ZrTi$_{2}$N$_{9}$ (space group P4$_{1}$, tetragonal) was studied in ML-GW (G0W0 from r²SCAN), where its estimated band gap equals 0.90 eV.

Within ML-r2SCAN, the a-SiO$_{2}$/a-HfO$_{2}$ heterostructure with a ternary oxide interlayer of 50 cation% Eu and 50 cation% Ge (remark: a learned potential made the glass; this method failed a lab check; the HfO2 is largely crystalline) is found to have a Vth change of -0.279 V.

Within ML-r²SCANh, SnTa$_{6}$O$_{16}$ (space group Cm, monoclinic) (remark: without LO-TO splitting) is found to have an ω$_{max}$(Γ) of 992 cm^-1.

a Co$_{7}$Rh(0001) slab (space group P-6m2, hexagonal) was studied in ML-r2SCAN, where its surface energy γ equals 2.20 J m⁻².